Output of a DFT surrogate for possibly hypothetical materials (not first-principles results)

ML-r2SCAN with HSE06 band edges run on CuHg₂ScSe₄ (Pmn2₁), copper vacancy (V(Cu)) (remark: further charges may be stable) finished: transition level above valence band (0/-1) = 0.02 eV
ML-r2SCAN with HSE06 band edges run on TaAsO₄ (Pc), zinc replacing arsenic (Zn(As)) (remark: further charges may be stable) finished: transition level above valence band (0/-1) = 0.88 eV
ML-r2SCAN with HSE06 band edges run on Si₈B₆Te₂₈As₁₅ (P4₂/m), tellurium vacancy (V(Te)) (remark: further charges may be stable) finished: transition level above valence band (0/-1) = 0.93 eV
ML-hybrid DFT (HSE06) run on Mg2C (Fm-3m), Ni on Mg's site (remark: further charges may be stable) finished: transition level above valence band (0/-1) = 0.80 eV
ML-r2SCAN with HSE06 band edges run on Bi₆CaO₇(PO₄)₂ (C2), lithium replacing calcium (Li(Ca)) (remark: further charges may be stable) finished: transition level above valence band (0/-1) = 0.87 eV
ML-r2SCAN with HSE06 band edges run on Sr₂BP₂F (Pnma), scandium replacing boron (Sc(B)) (remark: further charges may be stable) finished: transition level above valence band (0/-1) = 1.87 eV
ML-r2SCAN+rVV10 with HSE06 band edges run on La2MgZnTe5 (Cmc21), Li on Zn's site (remark: further charges may be stable) finished: transition level above valence band (0/-1) = 0.00 eV
ML-r2SCAN with HSE06 band edges run on MgS (I4/mcm), nitrogen replacing sulfur (N(S)) (remark: further charges may be stable) finished: transition level above valence band (0/-1) = 1.27 eV
ML-hybrid DFT (HSE06) run on Np₂O₂Te (I4/mmm), strontium replacing oxygen (Sr(O)) (remark: further charges may be stable) finished: transition level above valence band (0/-1) = 1.05 eV
ML-r2SCAN with HSE06 band edges run on TiHfO₄ (F4̄3m), oxygen vacancy (V(O)) (remark: further charges may be stable) finished: transition level above valence band (0/-1) = 5.05 eV
ML-DD-RSH-CAM run on Ag₂GaInS₄ (I4̄), sulfur vacancy (V(S)) (remark: further charges may be stable) finished: transition level above valence band (0/-1) = 2.13 eV
ML-DD-RSH-CAM run on Cs₂NaErCl₆ (Fm3̄m), zirconium replacing erbium (Zr(Er)) (remark: further charges may be stable; 4f levels left out) finished: transition level above valence band (0/-1) = 7.05 eV
ML-r2SCAN with HSE06 band edges run on Mg3ZnO4 (Cm), Cu on Mg's site (remark: further charges may be stable) finished: transition level above valence band (0/-1) = 3.58 eV
ML-r2SCAN with HSE06 band edges run on SrAs₂O₆ (P3̄1m), oxygen vacancy (V(O)) (remark: further charges may be stable) finished: transition level above valence band (0/-1) = 4.68 eV
ML-r2SCAN+rVV10 with HSE06 band edges run on PdSeO₃ (C2/m), fluorine replacing oxygen (F(O)) (remark: further charges may be stable) finished: transition level above valence band (0/-1) = 1.73 eV
ML-r2SCAN+rVV10 with HSE06 band edges run on HfS₂ (P3̄m1), chromium replacing hafnium (Cr(Hf)) (remark: further charges may be stable) finished: transition level above valence band (0/-1) = 0.60 eV
ML-r2SCAN with HSE06 band edges run on MgCO₃ (R3̄c), copper replacing magnesium (Cu(Mg)) (remark: further charges may be stable) finished: transition level above valence band (0/-1) = 4.27 eV
ML-r2SCAN with HSE06 band edges run on HgZn₂Se₃ (Cmc2₁), mercury vacancy (V(Hg)) (remark: further charges may be stable) finished: transition level above valence band (0/-1) = 0.33 eV
ML-r2SCAN with HSE06 band edges run on pyrite-type CoPS, cobalt vacancy (V(Co)) (remark: further charges may be stable) finished: transition level above valence band (0/-1) = 1.09 eV
ML-hybrid DFT (HSE06) run on LiMgP (P4/nmm), antisite lithium on the magnesium sublattice (Li(Mg)) (remark: further charges may be stable) finished: transition level above valence band (0/-1) = 0.06 eV
ML-r2SCAN+rVV10 with HSE06 band edges run on AgGaTe2 (I-42d), Ir on Ga's site (remark: further charges may be stable) finished: transition level above valence band (0/-1) = 0.68 eV
ML-r2SCAN with HSE06 band edges run on Na₄NpS₅ (I4/m), antisite neptunium on the sodium sublattice (Np(Na)) (remark: further charges may be stable) finished: transition level above valence band (0/-1) = 1.94 eV
ML-DD-RSH-CAM run on Ca₃(AlO₃)₂ (R3̄c), magnesium replacing aluminum (Mg(Al)) (remark: further charges may be stable) finished: transition level above valence band (0/-1) = 2.11 eV
ML-r2SCAN+rVV10 with HSE06 band edges run on HgZnSe₂ (Pna2₁), lithium replacing zinc (Li(Zn)) (remark: further charges may be stable) finished: transition level above valence band (0/-1) = 0.03 eV